Values estimated by a neural network (not calculations)

Ge/In0.25Al0.75As0.875P0.125 interface, coherently strained to (001)-oriented Si; ML-HSE06 + SOC (remark: this method failed a lab check); electron barrier from the first layer into the second: -0.19 eV